Estimates, from a fitted model

For each compound: ML-estimated formation enthalpy [eV/atom]; ML-estimated bulk modulus [GPa]; ML-estimated thermal conductivity λ [W/(m K)]; ML-estimated Knoop hardness [gigapascals]
YbRu$_{2}$ | -0.26, 171, 13.7, 3.8
monoclinic CrH$_{2}$B$_{5}$Fe (C2/c, no. 15) | -0.21, 169, 9.0, 13
Rb$_{5}$SnCl$_{9}$ | -1.97, 12.5, 0.61, 0.47
Nb$_{0.3}$Co$_{2.7}$O$_{6}$ | -1.23, 101, 9.4, 10
Y4NiSn6 | -0.75, 71, 11.7, 3.5
EuRh3 | -0.38, 151, 18.4, 2.4
VCu$_{2}$Sn | -0.04, 122, 14.6, 3.2
MnTeSe$_{5}$ | -0.23, 21.7, 0.91, 1.2
orthorhombic SrCeS$_{3}$ (Pnma, no. 62) | -2.28, 57, 1.55, 2.6
RbCl2 | -1.50, 12.2, 0.82, 0.36
cubic LuAg (Fm-3m, no. 225) | -0.28, 82, 43.1, 1.5
KSc$_{2}$Bi$_{2}$BrO$_{9}$ | -1.89, 64, 1.03, 3.9
Be$_{2}$Fe$_{2}$S$_{5}$ | -0.80, 74, 5.6, 3.4
Sc$_{2}$SnF$_{2}$ | -2.70, 71, 11.7, 5.2
SmSnSb | -0.91, 64, 12.5, 2.7
P$_{5}$Se$_{2}$ | -0.11, 13.7, 4.05, 1.9
Sn$_{2}$OsF$_{7}$ | -2.18, 31.7, 1.30, 3.2
NdH₅Te₂S₈ | -0.42, 19.4, 0.92, 1.3
Sr$_{2}$SO$_{4}$ | -2.71, 63, 2.02, 3.5
BaAlSiO$_{4}$F | -3.56, 100, 3.11, 6.6
cubic SrIrF$_{6}$ (Fm-3m, no. 225) | -2.60, 39.0, 1.61, 3.3
NaH2ClO | -1.46, 22.6, 1.85, 0.52
PrSnF7 | -3.41, 42.5, 2.18, 2.7
La2Bi | -0.88, 51, 4.36, 1.8